Surrogate-model predictions

film of CsCl-type PrMg (100) on hexagonal Tb (10-10) by ML-r²SCAN+rVV10 => work of interfacial separation 2.48 J/m^2
film of orthorhombic BaPd (111) on orthorhombic ZrPtGe (001) by ML-r²SCAN+rVV10 => work of interfacial separation 2.19 J/m^2
film of cubic YH2 (111) on 413 MAX phase AlTi4N3 (0001) by ML-r²SCAN+rVV10 => work of interfacial separation 2.41 J/m^2
film of hexagonal Zr (10-11) on trigonal Sc2C (01-11) by ML-r²SCAN+rVV10 => work of interfacial separation 2.7 J/m^2
film of monoclinic Cu6Sn5 (001) on cubic ZnS (110) by ML-r²SCAN+rVV10 (remark: this method failed a lab check: work of separation) => work of interfacial separation 0.84 J/m^2
film of hexagonal NbSi2 (10-10) on tetragonal V3B2 (201) by ML-r²SCAN+rVV10 => work of interfacial separation 4.15 J/m^2
film of face-centered cubic Pb (100) on monoclinic Cu2GeSe3 (010) by ML-r²SCAN+rVV10 (remark: this method failed a lab check: work of separation) => work of interfacial separation 0.76 J/m^2
film of wurtz-stannite AgCd2GaS4 (100) on cubic MgTe2 (110) by ML-r²SCAN+rVV10 => work of interfacial separation 0.64 J/m^2
film of body-centered cubic Nb (110) on cubic GaAs (110) by ML-r²SCAN+rVV10 (remark: this method failed a lab check: work of separation) => work of interfacial separation 2.49 J/m^2
film of orthorhombic GaO2H (100) on trigonal SrMg2N2 (10-11) by ML-r²SCAN+rVV10 => work of interfacial separation 1.31 J/m^2
Pnma NiGe(011) on P63/mmc LaSeF(10-10) by ML-r²SCAN+rVV10 (remark: this method failed a lab check: work of separation) => work of interfacial separation 0.4 J/m^2
Fm-3m InTe(111) on P63/mmc Pt2B(0001) by ML-r²SCAN+rVV10 => work of interfacial separation 2.26 J/m^2